# Output of a DFT surrogate for possibly hypothetical materials

According to ML-r²SCAN, Pt3Ir8Fe4Hf3Ba6 (P31m) has a speed of sound (transverse waves) of 1.66 km s⁻¹.